Estimated by a model fitted to DFT

Calculations on a Hf-site vacancy next to a Lu substitutional on Hf in monoclinic hafnium dioxide with ML-predicted HSE06 yield a pairing energy (Fermi energy at mid-gap, > 0 is attractive) of -0.67 eV.